# Approximate values from a learned model for known or invented materials (not first-principles results)

We ran ML-RPBE on the (01-12) face of Hf3N8Sc2Y3 (space group #166) and found that its RPBE adsorption energy of CO is -0.85 eV.

When the (10-11) face of C7GeSi6 (space group #146) is calculated with an ML model of the study of adsorption in HSE06+D4 (starting from r²SCAN's structures), the HSE06+D4 adsorption energy of sulfur is -1.83 eV.